# Estimates from a network trained on simulations for real and hypothetical materials

| compound | symmetry | method | mean linear thermal expansion at 300 K by r2SCAN [10⁻⁶/K] |
|---|---|---|---|
| Cs2KAlF6 | Fm-3m | ML-r2SCAN, quasi-harmonic to first order | 25.4 |